Q: What does ML-r²SCAN+rVV10 give for C12H16Br2O2 in P-1?
A: The electron effective mass m* is 4.9 mₑ.

Task: estimate the ML-r²SCAN result for NiZn3(CO3)4 in R32.
Answer: electron effective mass m* 7.9 mₑ

Task: estimate the ML-r²SCAN+rVV10 result for Al2Tl2P4S7O7 in C2/m.
Answer: electron effective mass m* 1.42 mₑ

Q: What does ML-r²SCAN+rVV10 give for C2H3ClOS in Pnma?
A: The electron effective mass m* is 3.7 mₑ.

Task: estimate the ML-r²SCAN result for Na3SbO4 in Pmn2_1.
Answer: electron effective mass m* 0.49 mₑ

Q: What does ML-r²SCAN+rVV10 give for SiSbF in C2/c?
A: The electron effective mass m* is 0.33 mₑ.

Q: What does ML-r²SCAN give for NaPd2O3 in R-3m?
A: The electron effective mass m* is 2.69 mₑ.

Q: What does ML-HSE06 with spin-orbit coupling where it matters, over all directions give for Ba2GaTaO6 in Fm-3m?
A: The electron effective mass m* is 1.42 mₑ.

Q: What does ML-r²SCAN+rVV10 give for Rb3TaSe4 in I-43m?
A: The electron effective mass m* is 1.14 mₑ.

Q: What does ML-r²SCAN give for NaNO2 in P3_121?
A: The electron effective mass m* is 7.4 mₑ.

Task: estimate the ML-r²SCAN+rVV10 result for K2AuAs in Cmcm.
Answer: electron effective mass m* 0.33 mₑ

Task: estimate the ML-r²SCAN result for K2CdZrO4 in P2/m.
Answer: electron effective mass m* 0.50 mₑ

Task: estimate the ML-r²SCAN result for PdRe2O8 in Cmmm.
Answer: electron effective mass m* 1.86 mₑ

Q: What does ML-HSE06 with spin-orbit coupling where it matters, over all directions give for Sb2O5 in C2/c?
A: The electron effective mass m* is 0.271 mₑ.

Q: What does ML-r²SCAN give for SrTi2O5 in P21/m?
A: The electron effective mass m* is 1.95 mₑ.

Q: What does ML-r²SCAN+rVV10 give for Sr3PbCl8 in I4/mmm?
A: The electron effective mass m* is 1.08 mₑ.

Task: estimate the ML-r²SCAN+U result for Na3Cu2PaO6 in C2/m.
Answer: electron effective mass m* 9.6 mₑ

Task: estimate the ML-r²SCAN+rVV10 result for K4SnSe4 in P-42_1c.
Answer: electron effective mass m* 0.40 mₑ

Task: estimate the ML-r²SCAN+rVV10 result for NaPbBiBr6 in P2/c.
Answer: electron effective mass m* 0.76 mₑ

Q: What does ML-r²SCAN+U+rVV10 give for NiNpF6 in P-31m?
A: The electron effective mass m* is 22.8 mₑ.

Q: What does ML-r²SCAN+rVV10 give for C18H17FN2O in P-1?
A: The electron effective mass m* is 6.9 mₑ.

Q: What does ML-r²SCAN+rVV10 give for C14H10Cl2N2O in P-1?
A: The electron effective mass m* is 6.5 mₑ.

Task: estimate the ML-r²SCAN+rVV10 result for Cr10H10ClNS in P-1.
Answer: electron effective mass m* 3.8 mₑ

Task: estimate the ML-r²SCAN result for Y2AlSiO5N in C2.
Answer: electron effective mass m* 0.87 mₑ